Surrogate-model predictions

At the surrogate HSE06 level, a single Ti atom replacing Hf adjacent to Be at an interstitial site in HfO2 [Pca21] (remark: shallow levels aren't counted) shows a (+1/-1) level measured from the valence band maximum of 4.63 eV. At the ML-HSE06 level, the Ge_Ga-Ga_i pair in wurtzite GaN (remark: shallow levels aren't counted) shows an energy of the +4/+2 transition above the valence band top of 1.35 eV.